| Compound | Space group | Case | Functional | Remark | Result |
|---|---|---|---|---|---|
| rhombohedral ordered Mg₀.₅Cd₀.₅Se (011̄8) | R3m, #160 | - | ML-DFT (r2SCAN) | - | surface energy σ 0.47 J m⁻² |
| trigonal SrPb₂O₃ | P3̄m1, #164 | - | ML-r²SCAN+U | - | shear modulus 18.5 GPa |
| Cd₂SiTe₄ | I4̄2m | substitutional gold on the tellurium site | ML-hybrid DFT (HSE06) | further charges may be stable | donor level (1+/0) above Ev 0.81 eV |
| cubic PtSi₂₆C₂₇ (211) | F4̄3m, #216 | - | ML-DFT (r2SCAN) | - | surface energy σ 3.31 J m⁻² |
| BaZnO₂(011̄2)/GaP(110) heterostructure | - | - | ML-r²SCAN+rVV10 with HSE06 band edges | - | valence-band offset (BaZnO₂ minus GaP) -1.79 eV |
| tetragonal La₂₇Ga₆Ag₂ | I4/mmm, #139 | - | ML-DFT (r2SCAN) | - | bulk modulus B0 33.7 GPa |
| LiF(110) (rock salt type)–Au(001) interface | - | - | ML-r²SCAN+rVV10 | this method failed a lab check | interfacial work of separation 0.51 J m⁻² |
| Ti₅Si₄(100) on top of InGaO₃(101̄0) | - | - | ML-r²SCAN+rVV10 | this method failed a lab check | interfacial work of separation 2.65 J m⁻² |
| rhombohedral Ba₂La₂Te₃ | R3̄m, #166 | - | ML-r²SCAN+rVV10 | - | heat of formation -1.63 eV per atom |
| BiAlF6 | R-3 | at 300 K | ML-DFT (r2SCAN) | - | lattice thermal conductivity κl in the absence of isotopic disorder 2.44 W/m-K |
| triclinic Li₄Mg₃SiTe₃ | P1̄, #2 | vacancy on the tellurium sublattice (V_{Te}), growth conditions giving the lowest defect formation energy | ML-r²SCAN+rVV10 with HSE06 band edges | further charges may be stable | midgap formation energy 1.50 eV |
| glassy Si-Zn-O (cation ratio Si:Zn = 81:19) | - | - | ML-DFT (r2SCAN) | a learned potential made the glass | static relative permittivity 4.80 |
| sodalite-type Li₄Al₃Ge₃O₁₂Br | - | T/K = 300 | ML-DFT (r2SCAN) | - | lattice thermal conductivity κl in the absence of isotopic disorder 7.5 W/m-K |
| CaF₂(110) on top of Lu₂O₃(110) | - | - | ML-r²SCAN+rVV10 | this method failed a lab check | interfacial work of separation 2.04 J m⁻² |
| Au(111)/Sr₂TiO₄(001) Schottky contact | - | - | ML-r²SCAN+rVV10 with HSE06 band edges | this method failed a lab check | n-SBH 1.82 eV |
| monoclinic Cs₂AgVTe₄ | C2/c, #15 | - | ML-r²SCAN+rVV10 | without LO-TO splitting | maximum zone-center phonon frequency (no LO-TO splitting) 291 cm-1 |
| monoclinic KMgZrF₇ | P2₁/c, #14 | - | ML-DFT (r2SCAN) | - | bulk modulus B0 46.5 GPa |
| glassy Si₂₅.₂Al₈.₄Ca₄.₆O₅₀N₁₁.₇ | - | - | ML-DFT (r2SCAN) | a learned potential made the glass | static relative permittivity 6.71 |
| K4RbCl5 | I4/m | - | ML-hybrid DFT (HSE06) | - | predicted bandgap 6.56 eV |
| rhombohedral LiMgCo₄Ti₆O₁₆ | R3m, #160 | - | ML-DFT (r2SCAN) | - | heat of formation -2.63 eV per atom |
| glassy Hf₃₁Al₅.₁Si₃.₁O₃₀.₄N₃₀.₄ | - | - | ML-r²SCAN+rVV10 | a learned potential made the glass | formation energy E_f -2.58 eV per atom |
| Mo5C2 | C2/c | (100) surface | an ML model of the study of adsorption in HSE06 (starting from r²SCAN's structures) | - | hydrogen adsorption energy calculated with the HSE06 hybrid functional -0.74 eV |
| glassy B-Al (49 at.% Al, balance B) | - | - | ML-DFT (r2SCAN) | a learned potential made the glass | mass density (ρ) 3.88 g/cm3 |
| Sr₂Ta₂O₇(010)/BiO₂(100) heterostructure | - | - | ML-r²SCAN+rVV10 with HSE06 band edges | - | valence-band offset (Sr₂Ta₂O₇ minus BiO₂) -0.50 eV |
| rhombohedral GdIn₃₁O₄₈ | R3̄, #148 | - | ML-DFT (r2SCAN) | - | bulk modulus B0 170 GPa |
| CsRb3YbI6 | R-3c | (0001) surface | ML-r²SCAN+rVV10 | - | IP 2.38 eV |
| Cs₂S₃(110) on top of BaSnO₃(100) | - | - | ML-r²SCAN+rVV10 | this method failed a lab check | interfacial work of separation 0.62 J m⁻² |
| largely disordered NiCa gate on a-ZrO₂, with 7 interfacial O atoms per nm² | - | - | ML-DFT (r2SCAN) | a learned potential made the glass | unrelaxed work of separation 3.33 J m⁻² |
| glassy Se-As-Ga (29 at.% As and 14 at.% Ga, balance Se) | - | - | ML-r²SCAN+D3 | a learned potential made the glass | energy of formation -0.21 eV per atom |
| triclinic NbBi₂H₄Cl₁₆ | P1̄, #2 | - | ML-r²SCAN+rVV10 | without LO-TO splitting | maximum zone-center phonon frequency (no LO-TO splitting) 2132 cm-1 |
| C10H8Hf4O3S | P21 | - | ML-r²SCAN+rVV10 | - | heat of formation -0.81 eV per atom |
| orthorhombic Ba₆Ga₅ (121) | Immm, #71 | - | ML-DFT (r2SCAN) | - | work function φ 2.29 eV |